NaAlSi2O6 in Cmmm / ML-HSE06 / electronic permittivity 2.6
Ca2PbHfO6 in Pmn21 / ML-r2SCAN / electronic permittivity by r2SCAN 4.5
triclinic holmium tin fluoride HoSn2F11 in P-1 / ML-r2SCAN / electronic permittivity by r2SCAN 2.2
monoclinic CsAuI4O12 in C2 / ML-HSE06 / electronic permittivity 3.6
rhombohedral sodium mercury oxide Na2HgO2 in R-3m / ML-HSE06 / electronic permittivity 3.1
BaFe3(CO3)4 in R3 / ML-HSE06 / electronic permittivity 3.0
BaScAgTe3 in Cmcm / ML-r²SCAN and r²SCAN+rVV10 / electronic permittivity 9
hexagonal lutetium silver oxide LuAgO2 in P6_3/mmc / ML-r2SCAN / electronic permittivity 4.7
monoclinic francium yttrium oxide FrYO2 in C2/c / ML-HSE06 / electronic permittivity 3.4
tetragonal bismuth aluminum sulfide BiAl2S4 in P4/nnc / ML-r2SCAN / electronic permittivity 5.8
Ca4HfTi3Ge4O20 in P-1 / ML-PBE0 / electronic permittivity 3.7
tetragonal potassium chromium hydride K2CrH5 in P4/mmm / ML-HSE06 / electronic permittivity 2.8
monoclinic C2H12O4S in P2_1/c / ML-r²SCAN+U and HSE06 / electronic permittivity 2.3
Mg2BeNiGe4P8 in Pmc21 / ML-r2SCAN / electronic permittivity by r2SCAN 11
tetragonal sodium lanthanum tungsten oxide Na5LaW4O16 in I4_1/a / ML-r2SCAN / electronic permittivity 3.0
rhombohedral AlBe4AsSe4 in R3m / ML-r2SCAN / electronic permittivity by r2SCAN 6.1
trigonal Cs11As6PdBr31 in P3m1 / ML-r²SCAN and r²SCAN+rVV10 / electronic permittivity 4.4
monoclinic rubidium uranium tungsten oxide Rb2UW2O10 in C2/m / ML-r2SCAN / electronic permittivity 3.8
orthorhombic Ag2VAs6O17 in Cmcm / ML-HSE06 / electronic permittivity 4.0
tetragonal AlNa2BS4 in I-4 / ML-HSE06 / electronic permittivity 4.1
orthorhombic NbKSi2O7 in Cmc2_1 / ML-HSE06 / electronic permittivity 2.9
tetragonal cesium manganese chloride Cs3MnCl5 in I4/mcm / ML-HSE06 / electronic permittivity 2.6
orthorhombic YWAsSe2 in Pca2_1 / ML-r2SCAN / electronic permittivity by r2SCAN 14
monoclinic lithium yttrium protactinium oxide Li2YPaO6 in C2/m / ML-r²SCAN+U and HSE06 / electronic permittivity 3.7
rhombohedral Fe7Ge4P4O28 in R-3 / ML-HSE06 / electronic permittivity 3.8
tetragonal cesium sodium manganese fluoride Cs2NaMnF6 in I4/mmm / ML-r²SCAN+U and HSE06 / electronic permittivity 2.3
orthorhombic In2Na3AsSeS3O3 in Cmc2_1 / ML-HSE06 / electronic permittivity 4.2
monoclinic ScGe2O4 in C2/c / ML-r²SCAN+U and HSE06 / electronic permittivity 4.3
tetragonal SrCu4TiO17As4 in P42_12 / ML-r²SCAN and HSE06 / electronic permittivity 3.4
monoclinic AgLiSiS3 in P2_1/c / ML-HSE06 / electronic permittivity 4.6
triclinic PbMn4H2Si4B2O18 in P-1 / ML-r²SCAN+U and HSE06 / electronic permittivity 3.1
monoclinic La2(HPO3)3·H2O in C2/c / ML-HSE06 / electronic permittivity 2.7